H-terminated diamond(001) with a CoAl overlayer was studied in ML-r2SCAN with HSE06 band edges (remark: this method failed a lab check), where its electron Schottky barrier equals 4.87 eV.
CdZnTe₂(001) with a ZrIr₃ overlayer was studied in ML-r2SCAN meta-GGA, where its interface energy E_int equals 0.86 J m⁻².
Within ML-r2SCAN meta-GGA, TiYN (Imma, No. 74) is found to have an estimated E_g of 0.00 eV.
Within ML-HSE06 with spin–orbit coupling, In0.3125Ga0.6875As0.125Sb0.875/GaAs0.125Sb0.875 on InP(110) (remark: this method failed a lab check) is found to have a conduction band offset (GaAs₀.₁₂₅Sb₀.₈₇₅ relative to In₀.₃₁₂₅Ga₀.₆₈₇₅As₀.₁₂₅Sb₀.₈₇₅) of 0.18 eV.